Formula; Space group; Case; Functional; Remark; Result
a-Ta–Y–O (25.8 at.% Ta, 3.9 at.% Y and 70.3 at.% O); -; -; ML-r2SCAN with HSE06's shift; "a learned potential made the glass; this method failed a lab check"; estimated Tauc gap 4.7 eV
magnesium(10-11) (P63/mmc)/tellurium(10-10) (P3121) contact; -; -; ML-r2SCAN+rVV10 with HSE06 band edges; this method failed a lab check; electron barrier 0.2 eV
tetragonal Ca4Au3Ge (112) surface; I4/mmm, #139; -; an ML model of the study of adsorption in HSE06+D4 (starting from r2SCAN's structures); -; adsorption energy of OH by HSE06+D4 -1.9 eV
orthorhombic Nb3Mo2Tc3; Pmmm, #47; -; ML-r2SCAN; -; resistivity at 300 K 6 μΩ cm
LaPdAs; C2221; -; ML-r2SCAN; -; shear modulus 35 GPa
amorphous SiO2/HfO2 with a mixed-oxide dipole layer (75% Ce, 25% Ho); -; -; ML-r2SCAN; "a learned potential made the glass; this method failed a lab check; the HfO2 is largely crystalline"; threshold shift -0.45 V
orthorhombic La4Ti6Ga5Co2; Imm2, #44; -; ML-r2SCAN; -; estimated band gap 0.0 eV
trivanadium silicide (100) (Pm-3n) on neodymium nitride (100) (Fm-3m); -; -; ML-r2SCAN+rVV10; this method failed a lab check; work of separation 2.5 J/m²
CuTe; R-3m; -; ML-r2SCAN; -; estimated band gap 0.0 eV
calcium hexafluoroplatinate (01-12) (R-3) grown on MgAl2C2(0001) (P-3m1); -; -; ML-r2SCAN+rVV10 with HSE06 band edges; -; valence offset (film less substrate) -3.3 eV
tetragonal EuSnP; P4/nmm, #129; -; ML-r2SCAN; -; resistivity at 300 K 35 μΩ cm
monoclinic TmZn3Ru (001) surface; P21/m, #11; -; an ML model of the study of adsorption in HSE06 (starting from r2SCAN's structures); -; adsorption energy of CO by HSE06 -1.2 eV
monoclinic CaTeO3; P21/c, #14; O self-interstitial (O_i); ML-r2SCAN with HSE06 band edges; further charges may be stable; transition level above valence band (+1/0) 0.9 eV
c-BN(001)–lanthanum monosilicide interface; -; -; ML-r2SCAN; -; interface energy 3.0 J/m²
triclinic NiGe2O5; P-1, #2; -; ML-HSE06; -; electronic permittivity 3.8
monoclinic Ta2Si; C2/m, #12; -; ML-r2SCAN; -; bulk modulus 221 GPa
monoclinic C22H27Cl2NSn (010) surface; C2, #5; -; ML-r2SCAN+rVV10; -; surface energy 0.1 J/m²
gallium nitride (10-10)–HfIr3 interface; -; -; ML-r2SCAN with HSE06 band edges; this method failed a lab check; electron barrier 1.1 eV
monoclinic KNaBa2(BO3)2; C2/m, #12; -; ML-r2SCAN; -; mean electron mass 0.6 electron masses
InAs0.625P0.375/Al0.4375Ga0.5625Sb on InP(001); -; -; ML-HSE06 + SOC; this method failed a lab check; electron barrier from the first layer into the second 0.9 eV
monoclinic CaTiTe3; C2, #5; -; ML-r2SCAN+rVV10; -; mean electron mass 1.2 electron masses
rhombohedral KZn4Sb3; R-3m, #166; -; ML-r2SCAN; without LO-TO splitting; top optical phonon 206 cm⁻¹
triclinic Hf3Re4Sn16Ir9O48; P-1, #2; -; ML-r2SCAN; -; bulk modulus 96 GPa
Hg7Cd24TaSe32; P-42m; -; ML-r2SCAN+rVV10; -; estimated band gap 0.0 eV